Estimated by a model fitted to DFT

tetragonal CdGeAs₂ (100)/δ-ZnCl₂ (100) interface by ML-predicted r2SCAN+rVV10 -> work of separation 0.54 J/m²
P21212 Pd7Se4(100) on I4/mcm CoSn2(101) by ML-predicted r2SCAN+rVV10 -> work of separation 2.07 J/m²